Estimates, from a fitted model

Columns: ML-estimated bulk modulus [gigapascals]; ML-estimated volume per atom [Å³]; ML-estimated melting temperature T_m [kelvin]; ML-estimated modulus of elasticity [GPa]
lutetium monoxide: 168 13.05 2809 231
MgGaHS3: 40.0 20.0 1047 48.6
Ca0.15Mg0.85SiN2: 171 10.96 1977 252
PrTaCr2GeO8: 159 11.86 1902 207
EuW6S8 [P-1]: 84 18.78 1826 100
NaI3: 8.5 41.2 482 10.4
PbHNi [P4/nmm]: 67 13.78 743 69
GaSi2HO6: 65 10.73 1220 128
Y2W4O15: 54 16.41 1430 71
OsPdO3: 218 10.98 1504 170
Te2Al2O7: 56 13.28 1223 91
Fe1.18Sb0.82O4: 213 10.76 1680 259
Au0.98Ag0.02: 172 16.95 1301 76
SrReH9 [P63/mmc]: 26.4 9.66 672 45.1
P0.94Cd0.06Co: 180 12.08 1421 245
EuSc3H6C6N6O3: 47.6 12.03 1018 58
RbH3PO3N: 22.2 12.72 714 28.9
CrSI: 18.7 25.0 1150 42.0
CsMgSbO4: 47.9 17.74 1468 64
Ba3B6Pb3W2O24: 60 13.46 1305 78
nickel monofluoride: 104 10.88 1190 103
Ga2CoAuO6: 155 11.09 1440 174
Cu3Mg: 101 13.37 1178 100
Na(MgSb3)4: 37.0 29.2 802 45.9
Ca5Bi3: 38.9 32.2 1588 57
Ag2CS: 41.8 17.66 879 30.8
Ag2SrV2CoO8: 87 13.10 1308 80
CaSb2O4: 36.0 17.13 1107 48.9
ordered K0.5Rb1.5O: 27.7 24.3 879 27.4
CrBr: 25.5 22.9 1066 33.0
YZn6: 84 16.81 1155 143
Nb0.8Mo0.2: 187 17.41 2424 120